Machine-learning estimates for possibly hypothetical materials (not calculations).

With ML-r2SCAN+rVV10, we obtain for Ti10Si2Se3S (R-3m) a modulus of elasticity in shear of 74 GPa.